Output of a DFT surrogate for possibly hypothetical materials (not calculations)

We ran ML-HSE06+SOC on the Hg0.375Cd0.625Se0.5625Te0.4375/ZnxCd1−xTe (x = 0.375) interface on a (110) CdTe substrate (remark: this method failed a lab check) and found that its electron barrier from the first layer into the second is 0.98 eV.
We ran ML-RPBE on the (010) surface of Hf2ZrSe (Cmcm) and found that its adsorption energy of C by RPBE is 0.82 eV.
When the (11-23) surface of RuTa4N3 (P-6m2) is calculated with ML-r²SCAN, the work function is 4.10 eV.
We ran ML-r2SCAN+rVV10 on Ag2MnGaTe4 (I-4) (remark: without LO-TO splitting) and found that its highest zone-center phonon is 209 cm⁻¹.
When the (010) face of InSbTeZn (Cc, #9) is calculated with an ML model of the study of adsorption in HSE06+D4 (starting from r2SCAN's structures), the adsorption energy of H by HSE06+D4 is 0.70 eV.
We ran ML-r²SCAN on Mo3Ti on amorphous Al2O3 (remark: a learned potential made the glass) and found that its unrelaxed work of separation is 2.68 J/m².
We ran ML-r²SCAN on amorphous Hf52Si35Al13 oxide (remark: a learned potential made the glass) and found that its static dielectric constant is 10.8.
We ran ML-r²SCAN on BeF6Sn (R-3, #148) and found that its electron effective mass is 0.74 electron masses.
When the InSe(0001) [P-6m2]/PdSe(100) interface is calculated with ML-r2SCAN+rVV10 (remark: this method failed a lab check), the work of separation is 0.33 J/m².
We ran ML-r²SCAN on crystalline Cr3Si/HfO2 (remark: a learned potential made the glass; this method failed a lab check) and found that its effective work function is 4.07 eV.
We ran ML-r²SCAN on Pd2Si on GaN(000-1) and found that its interface energy is 1.80 J/m².
When amorphous Ge13W6Nb81 is calculated with ML-r2SCAN+rVV10 (remark: a learned potential made the glass), the Young's modulus is 128 GPa.
We ran ML-HSE on B(Ge) in Ca2Ge (Pnma, #62) (remark: further charges may be stable) and found that its transition level above valence band (0/-1) is 0.33 eV.
We ran ML-r²SCAN on Ag4Gd2InRu2 (I4/mmm, #139) and found that its bulk modulus is 104 GPa.
We ran ML-r2SCAN+D4 on Ba3OSe2 (P-3m1) and found that its formation energy is -2.45 eV per atom.
When Ba3Ta/HfO2, with 2 interfacial O atoms per nm² is calculated with ML-r²SCAN (remark: a learned potential made the glass), the unrelaxed work of separation is 2.66 J/m².
We ran an ML model of a dielectric-dependent hybrid+SOC on the SrZrxHf1−xO3 (x = 0.5)/BaSnO3 interface on a (001) AgNbO3 substrate (remark: this method failed a lab check) and found that its hole barrier from the first layer into the second is 0.25 eV.
When C3Na2O2 (C2/c, #15) is calculated with ML-r²SCAN, the bulk modulus is 36.1 GPa.
We ran ML-r2SCAN+rVV10, quasi-harmonic to first order on Mg2HfO4 (Pbam) and found that its mean linear thermal expansion at 300 K by r2SCAN is 10.2 10⁻⁶/K.
When TlPbB5O9 (P21/c) is calculated with ML-HSE, the estimated band gap is 5.04 eV.
When the (031) face of Co3Ir (Immm, #71) is calculated with ML-r²SCAN, the surface energy is 2.42 J/m².
We ran ML-r2SCAN with HSE06 band edges on a vanadium dopant on a silicon site in O7Sc2Si2 (Fd-3m, #227) (under the most favorable growth conditions for the defect) (remark: further charges may be stable) and found that its formation energy with Fermi level in mid gap is 0.70 eV.
We ran ML-r2SCAN+rVV10 on amorphous Si37C23N17H23 at 2.895 g/cm³ (remark: a learned potential made the glass) and found that its Young's modulus is 266 GPa.
When Fm-3m NbN(100) on I41/amd TbPO4(110) is calculated with ML-r2SCAN+rVV10 (remark: this method failed a lab check), the work of separation is 0.98 J/m².
We ran an ML model of a dielectric-dependent hybrid+SOC on the NaTaxSb1−xO3 (x = 0.25)/SrTiO3 interface on a (001) NdScO3 substrate (remark: this method failed a lab check) and found that its hole barrier from the first layer into the second is -0.78 eV.
We ran ML-r²SCAN on a dilute Ca solute in Cr (Im-3m) and found that its heat of solution from its element is 3.74 eV.
When the B_Nb + Nb_B antisite pair in B4LiNb (Immm, #71) (charge: 0) is calculated with ML-r²SCAN, the energy to exchange two nearby atoms is 7.62 eV.
We ran ML-GGA-PBEsol on the (101) face of Ge3SiZr7 (I4mm, #107) and found that its surface energy is 1.87 J/m².
We ran ML-r2SCAN+rVV10 with HSE06 band edges on BaF2(111)/SrZnO2(001) and found that its valence offset (film less substrate) is -3.40 eV.
We ran ML-HSE on BO4ScV2 (P-3m1, #164) and found that its electronic permittivity is 5.84.
We ran ML-r²SCAN on CaLa5N6 (C2/m, #12) and found that its formation energy is -1.39 eV per atom.
When ordered BeTe0.25Se0.75 (Pmm2, #25) is calculated with ML-r²SCAN (remark: without LO-TO splitting), the highest zone-center phonon is 579 cm⁻¹.